Crystal  Theory  Remark  Estimated Tauc optical gap [eV]
non-crystalline Al0.52Hf0.32Si0.16O0.73N0.67  ML-r²SCAN with HSE06's shift  a learned potential made the glass; this method failed a lab check  4.0